Estimates, from a fitted model

For each compound: ML-estimated enthalpy of formation [eV/atom]; ML-estimated atomic volume [Å³]
AgBaN is -0.37, 23
rhodium monoboride (RhB) (Pnma) is -0.42, 9.9
Cr$_{2}$Si$_{2}$O$_{7}$ is -2.74, 10.2
PrYO3 is -3.84, 14.8
Li$_{0.5}$Ag$_{1.5}$Al$_{2}$O$_{4}$ is -2.41, 11.0
Ge$_{0.91}$Sn$_{0.1}$Te is -0.22, 28
Co$_{2}$Zn$_{2}$O$_{5}$ is -1.50, 10.0
RbS2Cu2 is -0.69, 20